Rough figures, taken from calculations and perturbed at random.

[approximate r²SCAN+rVV10 with HSE06 band edges] The hole barrier for Pm-3n Nb3Au(110) on R-3c LaAlO3(11-20) (remark: this method failed a lab check: a barrier's change between two metals on one substrate) is 4.2 eV.
For a system consisting of the Ge/Si₀.₂₅Ge₀.₇₅(001) heterojunction with O incorporated interstitially at the interface (1.59·10¹⁴ at./cm²) (remark: the alloy is an ordered stand-in), the approximate r2SCAN meta-GGA energy relative to the main interface site (as an interstitial, in the interface) is about 0.0 eV.
Estimated metastable transition level above valence band (+2/+1) for a S–vacancy defect pair (S(O)–Vac(Si)) in α-quartz SiO₂ (approximate r2SCAN meta-GGA): about 4.2 eV.
We report the approximate r²SCAN+rVV10 with HSE06 band edges electron barrier for Fd-3m LaMg2(111) on P63/mmc MoTe2(0001) (remark: this method failed a lab check: a barrier's change between two metals on one substrate) as 0.11 eV.
Approximate HSE06 hybrid DFT puts the metastable transition level below conduction band (-1/-2) for an Al–F defect pair (Al(Si)–F(O)) in tetragonal HfSiO₄ (I4₁/amd) (remark: Al_Si–F_O(-2) has rearranged away from the named sites; the host may rearrange around Al_Si–F_O(-2)) at about 2.2 eV.
